Surrogate-model predictions

compound; theory; remark; work of separation [J/m²]
Rb2PtCl6(111) with a PdTe2(0001) overlayer; ML-r2SCAN+rVV10; this method failed a lab check: work of separation; 0.3
P4/mmm CoPt(001) on I41/a HfGeO4(001); ML-r2SCAN+rVV10; this method failed a lab check: work of separation; 1.8
N-terminated Ti3AlN(001) covered by Ru(0001); ML-r2SCAN+rVV10; this method has passed no lab check, and failed one on pairs that react; 4.5
cubic C(100) with a BaMoO3(100) overlayer; ML-r2SCAN+rVV10; this method failed a lab check: work of separation; 3.7
I4/mcm Ir3Si(101) on I4/mmm WSi2(110); ML-r2SCAN+rVV10; -; 4.7
BaPd(010) with a Cd(10-10) overlayer; ML-r2SCAN+rVV10; -; 1.3
AlInAs2(001) [zincblende (100)] with a LuRh2(100) overlayer; ML-r2SCAN+rVV10; this method failed a lab check: work of separation; 2.6
Hf2Ge(112) with a Mo2GaC(0001) overlayer; ML-r2SCAN+rVV10; -; 4.4
GaSe(0001) (P63/mmc) with a ZrGe(110) overlayer; ML-r2SCAN+rVV10; this method failed a lab check: work of separation; 0.5
PtSn(10-10) with a Tm(10-10) overlayer; ML-r2SCAN+rVV10; -; 3.3
R-3m Ba3P2O8(0001) on P-3m1 BaMg2Sb2(0001); ML-r2SCAN+rVV10; -; 0.5
I4/mmm TiAl3(101) on P4/mmm NbIr(101); ML-r2SCAN+rVV10; -; 4.1